Within ML-r²SCAN+rVV10 with HSE06 band edges, K (110) on a diamond-type C (110) substrate is found to have an electron barrier of 3.64 eV. Within ML-r²SCAN+rVV10 with HSE06 band edges, Rh (111) on a corundum-type Ga$_{2}$O$_{3}$ (11$\bar{2}$0) substrate is found to have an electron barrier of 1.20 eV. Within ML-r²SCAN+rVV10 with HSE06 band edges, Ir(111) on MgWO4(010) (wolframite structure) is found to have an electron barrier of 1.15 eV. Within ML-r²SCAN+rVV10 with HSE06 band edges, In (101) on a BeAl$_{2}$O$_{4}$ (100) substrate is found to have an electron barrier of 4.50 eV. Within ML-r²SCAN+rVV10 with HSE06 band edges, Pd (111) on a BeO (10$\bar{1}$0) substrate is found to have an electron barrier of 5.91 eV. Within ML-r²SCAN+rVV10 with HSE06 band edges, Cu (001) on a CeO$_{2}$ (110) substrate is found to have an electron barrier of 0.91 eV. Ir (111) on a LiCl (110) substrate was studied in ML-r²SCAN+rVV10 with HSE06 band edges, where its electron barrier equals 4.38 eV. Within ML-r²SCAN+rVV10 with HSE06 band edges, CuPd (110) on a La-terminated La$_{2}$SiO$_{5}$ (010) substrate is found to have an electron barrier of 2.89 eV. Within ML-r²SCAN+rVV10 with HSE06 band edges, Ag (111) on an InTaO$_{4}$ ($\bar{1}$11) substrate is found to have an electron barrier of 2.15 eV. Within ML-r²SCAN+rVV10 with HSE06 band edges, Pt (111) on a MgO (001) substrate is found to have an electron barrier of 4.45 eV. Within ML-r²SCAN+rVV10 with HSE06 band edges, Al (001) on an YTaO$_{4}$ ($\bar{1}$11) substrate is found to have an electron barrier of 1.17 eV. Within ML-r²SCAN+rVV10 with HSE06 band edges, Ba (110) on a KBr (001) substrate is found to have an electron barrier of 0.51 eV.